Machine-learning estimates, not calculations

compound & symmetry & system & method & remark & result \\
\hline
2H-WSe2 & - & complex of lutetium in place of one tungsten atom and the tungsten vacancy & estimated HSE06 & - & fixed-charge binding energy (q = 0) 1.93 eV \\
α-Al2O3 & R-3c & nearest-neighbor pair of interstitial Mn and S on the O site & ML-estimated HSE06 & - & fixed-charge binding energy (q = +4) -0.11 eV \\
monoclinic ZrO2 & - & +1 state of W on interstitial sites & surrogate r2SCAN & - & activation energy for migration 2.87 eV \\
wurtzite ZnO & P63mc & nearest-neighbor pair of an extra, interstitial Mn atom and Lu replacing a Zn atom & surrogate HSE06 & - & binding energy (attraction positive) for Lu_Zn(+1) + Mn_i(+3) → Lu_Zn–Mn_i(+4) -1.47 eV \\
4H-SiC & - & Bi_Si-C_Si pair & ML-estimated HSE06 & - & binding energy (positive if they attract) (between neutral defects) 0.53 eV \\
monoclinic HfO2 & P21/c & As_O-La_Hf complex & ML-predicted HSE06 & - & equilibrium binding energy at the host's own trapped hole's level 0.87 eV \\
boron nitride & #216 & vanadium interstitial next to manganese incorporated on the boron sublattice & ML-predicted HSE06 hybrid DFT & shallow levels aren't counted & E(-/2-) - E_VBM 5.61 eV \\
quartz (SiO2) & P3221 & nearest-neighbor pair of a Si vacancy and N on the O site & surrogate HSE06 & - & binding energy for E_F pinned at the conduction band's bottom -2.43 eV \\
wurtzite BeO & - & nearest-neighbor pair of substitutional yttrium on the beryllium sublattice and a lithium atom occupying a beryllium site & surrogate HSE06 & shallow levels aren't counted & position of the 0/-2 level above the VBM 8.67 eV \\
wurtzite GaN & - & nearest-neighbor pair of fluorine substituting for nitrogen and arsenic substituting for nitrogen & ML-estimated HSE06 & shallow levels aren't counted & +2/0 level relative to the VBM 2.37 eV \\
zinc-blende GaAs & - & complex of a single As vacancy and a single As atom replacing Ga at nearest-neighbour separation & estimated HSE06 & - & defect-pair binding energy for As_Ga(0) + v_As(-1) → As_Ga–v_As(-1) 1.39 eV \\
CaF2 & - & interstitial Si atom, q = 0, fluorite-type & ML-estimated HSE06 & - & rate-limiting migration barrier 0.9 eV \\
β-Ga2O3 & - & Mo_Ga-O_i pair & surrogate HSE06 & - & neutral complex dissociation energy 1.49 eV \\
tetragonal GeO2 & - & Ni on Ge's site next to Ni on Ge's site & surrogate HSE06 & - & reaction energy gain for Ni_Ge(0) + Ni_Ge(0) → Ni_Ge–Ni_Ge(0) 0.61 eV \\
Co & P63/mmc & substitutional K on the Co sublattice diffusing with a Co vacancy, hcp & ML-predicted r2SCAN & - & rate-limiting migration barrier 1.62 eV \\
bixbyite In2O3 & - & substitutional As on the In sublattice diffusing with a In vacancy in the -3 charge state & ML-estimated HSE06 & - & migration barrier 2.36 eV \\